# ML estimates (not first-principles results)

Q: What does ML-r2SCAN give for Y6Sn5 in C2/m?
A: The permittivity at 633 nm (ε1) is 4.4.

Q: What does ML-r2SCAN give for CePt3C in P4mm?
A: The permittivity at 633 nm (ε1) is 0.4.

Q: What does ML-r2SCAN give for Ti4Si2SeO in P-3m1?
A: The permittivity at 633 nm (ε1) is 1.5.

Task: estimate the ML-r²SCAN+rVV10 result for Zn3Co4Cu3Sb4P4 in Cmm2.
Answer: permittivity at 633 nm (ε1) 4.9

Q: What does ML-r2SCAN give for La2Ti2Zn in Cmmm?
A: The permittivity at 633 nm (ε1) is -7.6.

Q: What does ML-r2SCAN give for TiNb5Ga16Rh9 in P312?
A: The permittivity at 633 nm (ε1) is 2.7.

Q: What does ML-r2SCAN give for CaY3Mg8 in P3m1?
A: The permittivity at 633 nm (ε1) is -6.9.

Q: What does ML-r2SCAN give for Li10Sc3In12Ag in R-3m?
A: The permittivity at 633 nm (ε1) is -5.4.

Task: estimate the ML-r2SCAN result for CrAu6Ga in I4/mmm.
Answer: permittivity at 633 nm (ε1) -10.3

Task: estimate the ML-r2SCAN result for Zn4NiRh in I422.
Answer: permittivity at 633 nm (ε1) -3.5

Q: What does ML-r2SCAN give for Ga4Ag4Sn5Ge15 in P4/mmm?
A: The permittivity at 633 nm (ε1) is -14.8.

Task: estimate the ML-r2SCAN result for Ti3Nb4Co9Ir8 in P-3m1.
Answer: permittivity at 633 nm (ε1) 12.6